Properties predicted by machine learning for materials that may not exist (not simulated directly).

When MnPdAgZn (Cm) is calculated with ML-r2SCAN, the interband part of Im ε(ω) at a photon energy of 1.5 eV is 18.

We ran ML-r2SCAN on hexagonal ZrIrGe (P$\bar{6}$2m, #189) and found that its interband part of Im ε(ω) at a photon energy of 1.5 eV is 21.

We ran ML-r2SCAN on tetragonal Pt$_9$Ga$_2$Au (P4/mmm, #123) and found that its interband part of Im ε(ω) at a photon energy of 1.5 eV is 32.

We ran ML-r2SCAN on Sc2Pd3As (Fmmm) and found that its interband part of Im ε(ω) at a photon energy of 1.5 eV is 24.